| Formula | Symmetry | Functional | Remark | Result |
|---|---|---|---|---|
| ZnIn2Se4(100) covered by Ga(111) | - | ML-r2SCAN+rVV10 with HSE06 band edges | this method failed a lab check | n-type Schottky barrier 0.54 eV |
| (0001)-oriented hexagonal TaZn3 surface | P63/mmc | ML-RPBE | - | RPBE Ead(CO) -1.73 eV |